Machine-learning estimates, not calculations

ML-r2SCAN+rVV10 predicts that AuZn(110) grown on TmMg(100) has a work of separation of 3.08 J/m².
ML-r2SCAN+rVV10 predicts that BaSnO3(100) grown on KHoS2(0001) has a work of separation of 0.66 J/m².
ML-r2SCAN+rVV10 predicts that R32 Ni3S2(10-11) on I4/mmm Ca4As2O(001) (remark: this method failed a lab check: work of separation) has a work of separation of 1.15 J/m².
ML-r2SCAN+rVV10 predicts that Fd-3m NdPt2(110) on Pnma CaSnO3(001) (remark: this method failed a lab check: work of separation) has a work of separation of 2.44 J/m².
ML-r2SCAN+rVV10 gives the corundum-type Al2O3(01−12)–Bi(0001) interface (remark: this method failed a lab check: a work of adhesion's change between two substrates) a work of separation of 0.36 J/m².
ML-r2SCAN+rVV10 predicts that hexagonal Co(0001) grown on CsS(010) (remark: this method failed a lab check: work of separation) has a work of separation of 1.02 J/m².
ML-r2SCAN+rVV10 gives Ir(100) grown on CaCN2(01-12) (remark: this method failed a lab check: work of separation) a work of separation of 1.36 J/m².
ML-r2SCAN+rVV10 gives the Li2O(111)–CuZn(110) interface (remark: this method failed a lab check: a work of adhesion's change between two substrates) a work of separation of 0.7 J/m².
ML-r2SCAN+rVV10 predicts that NbAs(001) grown on Cs2P3(001) (remark: this method failed a lab check: work of separation) has a work of separation of 0.4 J/m².
ML-r2SCAN+rVV10 predicts that CuMnAs(001) grown on SrHg(110) has a work of separation of 2.12 J/m².
ML-r2SCAN+rVV10 predicts that LaPd3(100) grown on NbRuSb(110) (remark: this method failed a lab check: work of separation) has a work of separation of 3.05 J/m².
ML-r2SCAN+rVV10 gives ScAl3(111) grown on TaIr3(111) a work of separation of 4.96 J/m².
ML-r2SCAN+rVV10 predicts that LaRh(001) grown on Pd2B(101) has a work of separation of 3.03 J/m².
ML-r2SCAN+rVV10 gives Zr3O(0001) grown on Ba3V2O8(0001) (remark: this method failed a lab check: work of separation) a work of separation of 0.5 J/m².
ML-r2SCAN+rVV10 gives K2Se3(100) grown on CdSnAs2(110) a work of separation of 0.65 J/m².
ML-r2SCAN+rVV10 gives Ni(110) grown on Ba3SiO5(001) (remark: this method failed a lab check: work of separation) a work of separation of 1.39 J/m².